Values estimated by a neural network for known or invented materials:

Fm-3m RbCl(100) on Pm-3m BaSnO3(100), fit 3; ML-r2SCAN+rVV10 (remark: this method failed a lab check); work of separation: 0.70 J/m²
P6₃/mmc WSe₂(0001) deposited on Fd-3m ZnAl₂S₄(110); ML-r2SCAN+rVV10 (remark: this method failed a lab check); work of separation: 0.23 J/m²
P-3m1 SiTe2(0001) on P6422 TaSi2(10-10); ML-r2SCAN+rVV10 (remark: this method failed a lab check); work of separation: 1.66 J/m²
I-4 Ni₃P(110) deposited on I4/mmm WSi₂(001); ML-r2SCAN+rVV10 (remark: this method failed a lab check); work of separation: 3.26 J/m²
I4₁/amd TiO₂(112) deposited on Pnma YScO₃(001); ML-r2SCAN+rVV10 (remark: this method failed a lab check); work of separation: 2.45 J/m²
I4/mcm CuAl₂(101) deposited on Fm-3m LaN(100); ML-r2SCAN+rVV10 (remark: this method failed a lab check); work of separation: 1.73 J/m²
Fm-3m Ir(110) deposited on Fm-3m Na₂O(111); ML-r2SCAN+rVV10 (remark: this method failed a lab check); work of separation: 1.22 J/m²
I4/mmm Pt₂Si(101) deposited on Fm-3m CaS(100); ML-r2SCAN+rVV10 (remark: this method failed a lab check); work of separation: 0.98 J/m²
P4/mbm Mo3B2(201) on R-3m KYS2(0001); ML-r2SCAN+rVV10 (remark: this method failed a lab check); work of separation: 0.39 J/m²
I41md NbAs(001) on F-43m SiGe(110); ML-r2SCAN+rVV10 (remark: this method failed a lab check); work of separation: 3.54 J/m²
P-3m1 CaMg₂As₂(10-11) deposited on Fd-3m NdMg₂(111); ML-r2SCAN+rVV10 (remark: this method failed a lab check); work of separation: 1.22 J/m²
I4/m Hf5Te4(110) on P21/c BaO2H2(10-1); ML-r2SCAN+rVV10 (remark: this method failed a lab check); work of separation: 0.82 J/m²
Pmmn Ag3Sn(100) on P21/m Bi2In4S9(001); ML-r2SCAN+rVV10 (remark: this method failed a lab check); work of separation: 0.74 J/m²
P-3m1 MgAl₂C₂(0001) deposited on F-43m TmNiSb(100); ML-r2SCAN+rVV10 (remark: this method failed a lab check); work of separation: 1.62 J/m²
Cmc2₁ K₂Se₃(100) deposited on I-42d ZnSnAs₂(100); ML-r2SCAN+rVV10 (remark: this method failed a lab check); work of separation: 0.68 J/m²
Fm-3m ZrN(100) deposited on P6₃/mmc RhTe(10-11), fit 3; ML-r2SCAN+rVV10 (remark: this method failed a lab check); work of separation: 1.95 J/m²
Pm-3m YPt₃(111) deposited on P-31m BaSb₂O₆(11-20); ML-r2SCAN+rVV10 (remark: this method failed a lab check); work of separation: 2.28 J/m²
Pm-3m NdB₆(111) deposited on Cmc2₁ Si₂N₂O(110); ML-r2SCAN+rVV10 (remark: this method failed a lab check); work of separation: 1.64 J/m²
Fm-3m K₂Se(111) deposited on Fd-3m Si(100), fit 3; ML-r2SCAN+rVV10 (remark: this method failed a lab check); work of separation: 0.59 J/m²
R3m GeTe(11-20) deposited on I4/mcm SrS₂(001); ML-r2SCAN+rVV10 (remark: this method failed a lab check); work of separation: 0.89 J/m²
R-3m CdCN₂(11-20) deposited on R-3m Bi₂Te₂S(0001); ML-r2SCAN+rVV10 (remark: this method failed a lab check); work of separation: 0.36 J/m²
Pm-3m BaZrO3(100) on P42/nmc ZrO2(100), fit 2; ML-r2SCAN+rVV10 (remark: this method failed a lab check); work of separation: 2.01 J/m²
Fm-3m Au(111) deposited on I4/m Ti₅Te₄(110); ML-r2SCAN+rVV10 (remark: this method failed a lab check); work of separation: 1.18 J/m²
I4/mmm Y₂BiO₂(101) deposited on Fm-3m BaTe(100); ML-r2SCAN+rVV10 (remark: this method failed a lab check); work of separation: 0.68 J/m²
P-3m1 BaMg₂P₂(0001) deposited on I4/m Ga₂Te₅(101); ML-r2SCAN+rVV10 (remark: this method failed a lab check); work of separation: 0.69 J/m²
I4/mmm In(110) deposited on Pm-3m BaSnO₃(110), fit 2; ML-r2SCAN+rVV10 (remark: this method failed a lab check); work of separation: 1.20 J/m²
C2/c Lu₂SiO₅(20-1) deposited on I-43d Bi₄Ge₃O₁₂(110); ML-r2SCAN+rVV10 (remark: this method failed a lab check); work of separation: 1.45 J/m²
P6/mmm AlB₂(0001) deposited on F-43m ScPtSb(110); ML-r2SCAN+rVV10 (remark: this method failed a lab check); work of separation: 2.09 J/m²
Pn-3m Cu₂O(111) deposited on I4₁/amd BaCu₂O₂(100); ML-r2SCAN+rVV10 (remark: this method failed a lab check); work of separation: 1.53 J/m²
Fm-3m Ir(110) deposited on I222 Ag₂BaSnSe₄(001); ML-r2SCAN+rVV10 (remark: this method failed a lab check); work of separation: 2.26 J/m²
Fm-3m RbI(100) deposited on I-42d CuInS₂(103); ML-r2SCAN+rVV10 (remark: this method failed a lab check); work of separation: 0.32 J/m²
P6₃mc GaN(11-20) deposited on R-3m Sr₂NI(11-20); ML-r2SCAN+rVV10 (remark: this method failed a lab check); work of separation: 1.17 J/m²